Estimated by a model fitted to DFT

At the ML-predicted r2SCAN+rVV10 level, tetragonal Si3Ge (210) [diamond structure (310)] grown on rhombohedral KErS2 (10-14) shows a work of separation of 0.82 J/m². At the ML-predicted r2SCAN+rVV10 level, orthorhombic YGe (010) grown on orthorhombic AuSn4 (001) shows a work of separation of 1.5 J/m². At the ML-predicted r2SCAN+rVV10 level, cubic Ta (100) grown on cubic La2Sn2O7 (100) (remark: this method failed a lab check: work of separation) shows a work of separation of 3.42 J/m². According to ML-predicted r2SCAN+rVV10, I41/amd MoB(001) on P2/c ScNbO4(110) (remark: this method failed a lab check: work of separation) has a work of separation of 1.16 J/m². According to ML-predicted r2SCAN+rVV10, rhombohedral Ti5Al2C3 (0001) grown on orthorhombic ZrO2 (110) (remark: this method failed a lab check: work of separation) has a work of separation of 2.76 J/m². At the ML-predicted r2SCAN+rVV10 level, orthorhombic Ga (001) grown on hexagonal Al5C3N (0001) (remark: this method failed a lab check: work of separation) shows a work of separation of 0.8 J/m². According to ML-predicted r2SCAN+rVV10, Pm-3m AuZn(110) on Fd-3m LiGa(110) has a work of separation of 1.88 J/m². According to ML-predicted r2SCAN+rVV10, cubic NiMnSb (110) grown on rhombohedral Ba3Nb2O8 (01-12) (remark: this method failed a lab check: work of separation) has a work of separation of 1.19 J/m².